A fitted model's guesses.

Task: estimate the ML-r²SCAN result for SrSbF₇ (space group Pa3̄, #205).
Answer: vibrational free energy (298 K) 17 meV/atom

Q: What does ML-r²SCAN give for ScNi₂AsMo (space group C2, #5)?
A: The lowest plasma frequency is 1.89 eV.

Q: What does ML-r²SCAN+rVV10 give for KYZnTe₃ (space group Cmcm, #63)?
A: The volume is 32.7 Å³ per atom.

Task: estimate the ML-r²SCAN+rVV10 result for MnPtInSiAl (space group P4/nmm).
Answer: states at Fermi level 0.330 per eV per atom

Task: estimate the ML-r²SCAN+rVV10 shifted to the HSE06 gap result for KCrSnSe₄ (space group Pm, #6).
Answer: refractive index at 589 nm 3.16

Task: estimate the ML-r²SCAN+rVV10 result for aurous chloride (AuCl) (space group I4₁/amd, #141).
Answer: universal anisotropy index 3.4

Q: What does ML-r²SCAN give for Co₅Zn₄ (space group I4/mmm, #139)?
A: The interband ε2 (5 eV) is 7.06.

Task: estimate the ML-r²SCAN result for La₄Cu₄O₄SeS₃ (space group P4mm, #99).
Answer: refractive index 2.59

Q: What does ML-r²SCAN+rVV10 give for Cs₃Sr₂Cl₉ (space group P6₃/mmc, #194) (absolute temperature 300 K)?
A: The lattice thermal diffusivity is 0.355 mm²/s.

Task: estimate the ML-r²SCAN shifted to the HSE06 gap result for Sr3LuAsSe6O18 (space group P-1).
Answer: predicted onset above band gap 0.070 eV

Task: estimate the ML-r²SCAN result for K₃Y(PO₄)₂ (space group P3̄, #147).
Answer: highest phonon frequency 1173 cm-1

Q: What does ML-r²SCAN give for In₆SiGe₂Pd₃₂ (space group P4/mmm, #123)?
A: The elastic constant (C11) is 205 GPa.